These calculated values have been blurred a little, so none is exact

Zn$_{i}$ diffusion in magnesium oxide (q = +2) was studied in approximate r2SCAN meta-GGA, where its three-dimensional migration energy equals 0.33 eV.